Task: estimate the ML-r2SCAN+U result for Mg2GaWO6 [P-1].
Answer: zone-center wavenumber νLO of the highest longitudinal mode 807 cm⁻¹